Approximate values from a learned model for materials that may not exist (not simulated directly):

Task: estimate the ML-DFT (r2SCAN) result for the (312) surface of Zn2Se3O8 (space group C2/c).
Answer: ionization potential 6.93 eV